At the ML-r²SCAN level, the (010) facet of orthorhombic MnAuO<sub>2</sub> (space group Cmmm, #65) shows an electron work function of 5.41 eV.

At the ML-r²SCAN level, the (21-30) facet of hexagonal Zr<sub>11</sub>Ti<sub>2</sub>Ga<sub>2</sub>Sb<sub>7</sub> (space group P6<sub>3</sub>/mcm, #193) shows an electron work function of 3.98 eV.